an ML model of a dielectric-dependent hybrid with spin–orbit coupling gives the Sr0.5Ca0.5Zr0.5Ti0.5O3–La0.5Bi0.5In0.5Y0.5O3 heterointerface grown on SrSnO3(001) (remark: this method failed a lab check) a VBM of Sr0.5Ca0.5Zr0.5Ti0.5O3 relative to La0.5Bi0.5In0.5Y0.5O3 of -0.99 eV.